alumina/W3Ga interface by ML-r2SCAN meta-GGA (remark: a learned potential made the glass) -> unrelaxed work of separation 1.19 J/m²
lead hafnate/Sr0.5Pb0.5Zr0.75Ti0.25O3 heterojunction, coherently strained to (001)-oriented SrZr0.25Hf0.75O3 by an ML model of a dielectric-dependent hybrid with spin–orbit coupling (remark: this method failed a lab check) -> hole barrier from the first layer into the second 0.03 eV
Sr8Pu7SiO24(100) slab in I4/m, No. 87 by ML-r2SCAN meta-GGA -> surface energy 1.07 J/m2
ZnPb4(NH3)6S7 in P-1 by ML-r2SCAN meta-GGA -> electronic permittivity by r2SCAN 4.93
Sr3Mn6GaAs7 in P2/c, No. 13, strontium self-interstitial by ML-r²SCAN with HSE06 band edges (remark: further charges may be stable) -> transition level above valence band (+1/0) 1.15 eV
C7H5CuN6S in P21/c by ML-r2SCAN meta-GGA -> electronic permittivity by r2SCAN 3.90
Te2Rh3La3 in Im-3m, No. 229 by ML-r2SCAN meta-GGA -> energy of formation -1.11 eV/atom
Y3Ag3Al8 in Immm, No. 71 by ML-r2SCAN meta-GGA -> predicted band gap 0.00 eV
Ga0.9Ti0.1O1.13N0.28/1L-WSe2 by ML-r²SCAN with hybrid band edges (remark: a learned potential made the glass; this method failed a lab check) -> electron barrier -0.39 eV
Sr2Mo2OSe2F2 in I4/mmm, No. 139 by ML-r²SCAN+U (remark: without LO-TO splitting) -> top optical phonon 500 cm-1
Rb2Ho2TeMoSe6 in Cm, No. 8 by ML-HSE06 hybrid DFT (remark: 4f levels left out) -> predicted band gap 0.65 eV
Pt3Te4 in Fmm2, No. 42 by ML-r2SCAN meta-GGA -> plasma frequency 3.47 eV